Estimated by a model fitted to DFT

When C2/m Zn2V2O7(110) on P3121 Te(10-10) is calculated with estimated r2SCAN+rVV10, the work of separation W_sep is 0.3 J/m2.
We ran estimated r2SCAN+rVV10 on OsO2(101) with a CuPd(110) overlayer (remark: this method has passed no lab check, and failed one on pairs that react) and found that its work of separation W_sep is 2 J/m2.
When NiAl(110) on NaTaO3(120) (orthorhombic perovskite structure) is calculated with estimated r2SCAN+rVV10 (remark: this method failed a lab check: a work of adhesion's change between two substrates), the work of separation W_sep is 0.8 J/m2.
We ran estimated r2SCAN+rVV10 on HoTl(110) deposited on CoAsS(010) (remark: this method failed a lab check: work of separation) and found that its work of separation W_sep is 2 J/m2.
We ran estimated r2SCAN+rVV10 on Pm-3m BaSnO3(100) on C2/c Ba2ZnO3(001) and found that its work of separation W_sep is 1.9 J/m2.
We ran estimated r2SCAN+rVV10 on CeO2(110) with a Ca(001) overlayer (remark: this method failed a lab check: a work of adhesion's change between two substrates) and found that its work of separation W_sep is 2.2 J/m2.
We ran estimated r2SCAN+rVV10 on Ta2O5(100) with a CuPd(110) overlayer (remark: this method failed a lab check: a work of adhesion's change between two substrates) and found that its work of separation W_sep is 1.1 J/m2.
When P63/mmc NiAs(10-10) on I-42d CuBSe2(110) is calculated with estimated r2SCAN+rVV10 (remark: this method failed a lab check: work of separation), the work of separation W_sep is 1 J/m2.
We ran estimated r2SCAN+rVV10 on HfH2(112) deposited on Pt(110) and found that its work of separation W_sep is 4.4 J/m2.
We ran estimated r2SCAN+rVV10 on Im-3m K(111) on P-3m1 Tm2O2S(0001) (remark: this method failed a lab check: work of separation) and found that its work of separation W_sep is 0.8 J/m2.
We ran estimated r2SCAN+rVV10 on Co2MnSi(110) deposited on HfMo2(110) and found that its work of separation W_sep is 4.3 J/m2.
When HfGe2(010) deposited on FePd(101) is calculated with estimated r2SCAN+rVV10, the work of separation W_sep is 3.2 J/m2.
We ran estimated r2SCAN+rVV10 on P-6m2 MoP(0001) on P63/mmc TlInS2(0001) (remark: this method failed a lab check: work of separation) and found that its work of separation W_sep is 1.1 J/m2.
When Fd-3m LaRu2(100) on P42/nmc ZrO2(100) is calculated with estimated r2SCAN+rVV10 (remark: this method failed a lab check: work of separation), the work of separation W_sep is 2.1 J/m2.
When Ca3AsN(100) deposited on ZnF2(110) is calculated with estimated r2SCAN+rVV10, the work of separation W_sep is 1.3 J/m2.
We ran estimated r2SCAN+rVV10 on Mg(10-10) deposited on CoGe2(110) and found that its work of separation W_sep is 2 J/m2.